Surrogate-model predictions

compound	space group	case	functional	remark	result
zinc-blende Si₀.₅Ge₀.₅	-	complex formed by substitutional P on the Ge site and substitutional S on the Si site (P_Ge–S_Si), an ordered alloy	estimated HSE	shallow levels aren't counted	transition level above valence band (0/-1) 1.09 eV
rock-salt MgO	-	complex formed by substitutional La on the Mg site and substitutional Na on the Mg site (La_Mg–Na_Mg)	estimated HSE	-	binding energy (positive if they attract) (La_Mg(+1) + Na_Mg(-1) → La_Mg–Na_Mg(0)) 0.43 eV
tetragonal SrTiO₃	#140	complex formed by substitutional Re on the Ti site and a Be interstitial defect (Re_Ti–Beᵢ)	ML-estimated HSE	shallow levels aren't counted	transition level above valence band (+5/+4) 2.08 eV
beta-Si₃N₄	-	complex formed by substitutional Lu on the Si site and substitutional Y on the Si site (Lu_Si–Y_Si)	ML-predicted HSE	shallow levels aren't counted	transition level above valence band (+1/0) 0.33 eV
rutile SnO2	P42/mnm	Na on Sn's site next to Te on O's site	ML-estimated HSE	-	binding energy (positive if they attract) (Na_Sn(-1) + Te_O(0) → Na_Sn–Te_O(-1)) 3.46 eV
θ-Al2O3	C2/m	vacancy of O next to interstitial Mn	estimated HSE	-	binding energy (positive if they attract) (between neutral defects) 0.93 eV
3C-SiC	#216	complex formed by substitutional B on the Si site and substitutional Ge on the Si site (B_Si–Ge_Si)	ML-estimated HSE	-	binding energy (positive if they attract) (B_Si(0) + Ge_Si(0) → B_Si–Ge_Si(0)) 0 eV
cubic Sc₂O₃	#206	complex formed by substitutional C on the O site and substitutional K on the Sc site (C_O–K_Sc)	surrogate HSE	shallow levels aren't counted	transition level above valence band (+2/0) 3.48 eV
orthorhombic YF₃	-	Brᵢ diffusion, singly negative	ML-predicted r²SCAN	-	migration barrier 0.86 eV
diamond-cubic C	-	Bᵢ diffusion, doubly negative	ML-predicted r²SCAN	-	migration barrier 2.74 eV
zinc-blende ZnSe	-	migration of the Ti_Zn–V_Zn pair, doubly negative	ML-predicted r²SCAN	-	migration barrier 1.5 eV
diamond-cubic Ge	-	complex formed by a Na interstitial defect and an O interstitial defect (Naᵢ–Oᵢ)	ML-estimated HSE	-	binding energy (positive if they attract) (Na_i(+1) + O_i(0) → Na_i–O_i(+1)) 0.37 eV
hexagonal La₂O₃	#164	complex formed by substitutional Mn on the La site and substitutional Zn on the La site (Mn_La–Zn_La)	surrogate HSE	-	binding energy (positive if they attract) (Mn_La(+1) + Zn_La(0) → Mn_La–Zn_La(+1)) 0.58 eV
cubic InP	#216	complex formed by substitutional Ge on the In site and a Cu interstitial defect (Ge_In–Cuᵢ)	ML-predicted HSE	-	binding energy (positive if they attract) (Ge_In(+1) + Cu_i(+1) → Ge_In–Cu_i(+2)) -0.27 eV
alpha-quartz GeO2	P3121	Te on O's site next to Y on Ge's site	ML-predicted HSE	-	binding energy (positive if they attract) (Fermi level at the host's own trapped hole's level) 3.06 eV
cuprite Cu₂O	-	Moᵢ diffusion, doubly positive	ML-predicted r²SCAN	-	migration barrier 0.83 eV
wurtzite ZnO	-	complex formed by a Zn monovacancy and a Li interstitial defect (V_Zn–Liᵢ)	surrogate HSE	-	binding energy (positive if they attract) (between neutral defects) 3.62 eV
monoclinic ZrO₂	#14	complex formed by substitutional Ca on the Zr site and a K interstitial defect (Ca_Zr–Kᵢ)	ML-predicted HSE	-	binding energy (positive if they attract) (Ca_Zr(0) + K_i(+1) → Ca_Zr–K_i(+1)) 0.42 eV
ZnTe	F-43m	Sc migration by the vacancy mechanism, zinc-blende, on Zn's site, paired with a vacancy of Zn, charge -1	estimated r²SCAN	-	migration barrier 1.38 eV
hafnon (HfSiO₄)	-	complex formed by substitutional Sb on the Hf site and a F interstitial defect (Sb_Hf–Fᵢ)	ML-HSE	-	binding energy (positive if they attract) (Sb_Hf(-2) + F_i(-1) → Sb_Hf–F_i(-3)) -0.49 eV
zinc-blende ZnS	#216	complex formed by substitutional Ge on the Zn site and substitutional In on the Zn site (Ge_Zn–In_Zn)	ML-HSE	shallow levels aren't counted	transition level above valence band (+1/0) 3.15 eV
wurtzite AlN	#186	complex formed by substitutional Ag on the Al site and a C interstitial defect (Ag_Al–Cᵢ)	ML-estimated HSE	shallow levels aren't counted	transition level above valence band (+1/0) 1.49 eV
zinc-blende GaAs	#216	complex formed by substitutional P on the As site and a Ga monovacancy (P_As–V_Ga)	surrogate HSE	shallow levels aren't counted	transition level above valence band (-2/-3) 0.86 eV
wurtzite BeO	-	Reᵢ diffusion, doubly positive	surrogate HSE	-	migration barrier 2.26 eV
molybdenite (MoS₂)	#194	complex formed by a H interstitial defect and a Ni interstitial defect (Hᵢ–Niᵢ)	estimated HSE	-	binding energy (positive if they attract) (H_i(-1) + Ni_i(0) → H_i–Ni_i(-1)) 0.58 eV
bixbyite In₂O₃	-	migration of the Cu_In–V_In pair, net charge -4	surrogate HSE	-	migration barrier 1.89 eV
TiO2	P42/mnm	Bi migration by the interstitial mechanism, rutile, charge +3	surrogate r²SCAN	-	migration barrier 1.62 eV
beta-Ga₂O₃	#12	complex formed by substitutional Mo on the Ga site and a Ga monovacancy (Mo_Ga–V_Ga)	estimated HSE	shallow levels aren't counted	transition level above valence band (0/-1) 2.72 eV
alpha-quartz SiO₂	-	complex formed by substitutional P on the Si site and a Na interstitial defect (P_Si–Naᵢ)	ML-predicted HSE	-	binding energy (positive if they attract) (P_Si(-1) + Na_i(+1) → P_Si–Na_i(0)) 1.98 eV
wurtzite GaN	-	complex formed by substitutional P on the Ga site and substitutional Si on the Ga site (P_Ga–Si_Ga)	ML-HSE	-	binding energy (positive if they attract) (P_Ga(0) + Si_Ga(+1) → P_Ga–Si_Ga(+1)) 0.33 eV
zircon (ZrSiO₄)	-	complex formed by substitutional Al on the Si site and substitutional Y on the Si site (Al_Si–Y_Si)	ML-HSE	shallow levels aren't counted	transition level above valence band (+2/+1) 0.09 eV
GaSb-I	-	complex formed by substitutional C on the Sb site and a Mn interstitial defect (C_Sb–Mnᵢ)	ML-HSE	-	binding energy (positive if they attract) (C_Sb(-1) + Mn_i(+2) → C_Sb–Mn_i(+1)) 0.74 eV